Surrogate-model predictions

pseudobrookite-type Ta3N5(011)/Ni(001) interface by surrogate r²SCAN+rVV10 (remark: this method failed its lab check) -> work of separation 2.4 J/m²
hexagonal MoC(10-11) covered by orthorhombic Cr3C(001) by surrogate r²SCAN+rVV10 -> work of separation 5.4 J/m²
rhombohedral Ga2O3(10-11) covered by rhombohedral TlBiTe2(0001) by surrogate r²SCAN+rVV10 -> work of separation 0.6 J/m²
orthorhombic perovskite-type CaTiO3(100)/Ga(010) interface by surrogate r²SCAN+rVV10 (remark: this method failed a lab check: a work of adhesion's change between two substrates) -> work of separation 0.8 J/m²
hexagonal ThNi2(0001) covered by tetragonal Zr2Si(211) by surrogate r²SCAN+rVV10 -> work of separation 4.2 J/m²